Q: What does ML-r2SCAN+rVV10 give for Rh₂Sr₈N in C2/m?
A: The optical reflectivity R at 550 nm is 44 %.

Task: estimate the ML-DFT-r2SCAN result for Ti₆VTa₅ in Immm.
Answer: optical reflectivity R at 550 nm 48 %

Task: estimate the ML-DFT-r2SCAN result for TiInCu2Pd7Au4 in P-3m1.
Answer: optical reflectivity R at 550 nm 63 %

Task: estimate the ML-DFT-r2SCAN result for Y2CoZn in P21/m.
Answer: optical reflectivity R at 550 nm 56 %

Q: What does ML-DFT-r2SCAN give for Sn₂AlGaBa₃ in Imm2?
A: The optical reflectivity R at 550 nm is 44 %.

Q: What does ML-DFT-r2SCAN give for InY₃ in Pnma?
A: The optical reflectivity R at 550 nm is 51 %.

Q: What does ML-DFT-r2SCAN give for FeTa₂S in P6₃/mmc?
A: The optical reflectivity R at 550 nm is 52 %.

Task: estimate the ML-DFT-r2SCAN result for Fe₄Co₁₄Si₇Ge₇Pb₇ in P4mm.
Answer: optical reflectivity R at 550 nm 50 %

Q: What does ML-DFT-r2SCAN give for CoHfSi₂ in P4/mmm?
A: The optical reflectivity R at 550 nm is 48 %.

Q: What does ML-DFT-r2SCAN give for AlCuPtPd in Pmmm?
A: The optical reflectivity R at 550 nm is 61 %.

Q: What does ML-DFT-r2SCAN give for Sc2Pt2In3As in Cm?
A: The optical reflectivity R at 550 nm is 52 %.

Q: What does ML-DFT-r2SCAN give for Ho₆Sc₅ in Cmmm?
A: The optical reflectivity R at 550 nm is 51 %.